ML-HSEsol gives In32As2Te15S31 in Pmm2 an average volume per atom of 31 Å³ per atom.

ML-r2SCAN meta-GGA predicts that Sc4Nb3Al in P4/mmm has a lowest bulk plasmon energy of 15 eV.

ML-r2SCAN+rVV10 predicts that a Rb2NpH5(010) slab in Pnma has an offset of occupied surface levels above the VB edge of 0.18 eV.

ML-r2SCAN meta-GGA gives Y3TiRu4 in Pmmm an ε_2^inter(2 eV) of 17.

ML-r2SCAN meta-GGA gives PtIn6Ge2 in P-62m a formation enthalpy with spin-orbit coupling of -0.1 eV/atom.

ML-r2SCAN+rVV10 predicts that Tl5AuO2Ir2 in Pbam has a DOS-weighted average phonon frequency ω_av of 131 1/cm.

ML-r2SCAN and HSE06 predicts that Ca2NiTeO6 in P-1 has an ε_ion of 10.

ML-r2SCAN+rVV10 predicts that the P-3m1 MgCl2(0001)/Fm-3m CaF2(111) interface has a potential step due to the interface dipole of -0.1 eV.

ML-r2SCAN meta-GGA gives LaRuAl4Ge2 in P4/mmm a figure of merit ρ_0λ of 26 ×10⁻¹⁶ Ω m².

ML-r2SCAN meta-GGA predicts that La2Ge17 in P-6m2 has an average volume per atom of 22 Å³ per atom.

ML-r2SCAN meta-GGA predicts that Hf3Zn2Pd4 in C2/m has an elastic modulus c44 of 49 GPa.

ML-r2SCAN meta-GGA gives Pd3Au2Mn2 in C2/m a bare Drude plasma energy of 4.5 eV.

ML-r2SCAN meta-GGA gives MoTh2N3 in Immm a density of states at the Fermi level of 0.27 per eV per atom.

ML-r2SCAN meta-GGA gives Sr2Ga6MoPd2Pt4Rh in P-4m2 a largest spin magnetic moment in an atom-centered sphere of 1.3 μ_B.

ML-r2SCAN+rVV10 gives Tl2OsI4Cl2 in C2/m an electron effective mass along the c axis of 3 m_0.

ML-r2SCAN meta-GGA gives MgNi6Pt in P4/mmm a charge-current spin polarization P_j of 46 %.

ML-r2SCAN meta-GGA predicts that K2BaCa2NdGaO9 in P21 has a refractive index of 1.9.

ML-r2SCAN+rVV10 gives CeFBrCl in P63mc an E_coh per atom of 5.2 eV/atom.

ML-r2SCAN meta-GGA gives Ti5As4 in I4/m a transverse wave speed c_T of 3.0 km/s.

ML-r2SCAN meta-GGA gives MgZnSi2As4 in I-4 an electron polaron binding energy of 7 meV.

ML-r2SCAN+U gives C4H8CuN2O6 in P21/c an estimated direct band gap of 2.6 eV.

ML-r2SCAN meta-GGA gives LuAg8 in I4/mmm a theoretical density of 11 g/cc.

ML-r2SCAN meta-GGA gives Zr2TlN in P63/mmc an ε_2^inter(0.5 eV) of 35.

ML-r2SCAN meta-GGA predicts that Al18In2Ga4Cu3 in P-62m has a bulk modulus (K) of 78 GPa.

ML-r2SCAN+U+rVV10 predicts that Ca2V4SeO12 in R-3 has a maximum magnetic moment on an individual atom of 0.8 μ_B.

ML-r2SCAN meta-GGA predicts that Sc3MnZr3Ge2 in P-62m has an elastic modulus c44 of 71 GPa.

ML-r2SCAN meta-GGA predicts that Rh2Ge3Si in Cm has an elastic modulus c12 of 106 GPa.

ML-r2SCAN meta-GGA predicts that SrZnSc2Sn in I4mm has a modulus of elasticity of 77 GPa.

ML-r2SCAN meta-GGA predicts that TiNbB4 in P6/mmm has a density of states at the Fermi level of 0.24 per eV per atom.

ML-r2SCAN shifted to the HSE06 gap gives LiRbIrF6 in P1 a Δn(589 nm) of 0.07.

ML-r2SCAN+rVV10 gives the Fm-3m Co2MnGe(100)/Pm-3m VTc(111) interface a ΔΦ (Co2MnGe relative to VTc) of 0.1 eV.

ML-r2SCAN meta-GGA gives La3Au3Sb4 in I-43d (T = 300 K) a phonon frequency at which cumulative κ_lat reaches 90% of the total of 67 1/cm.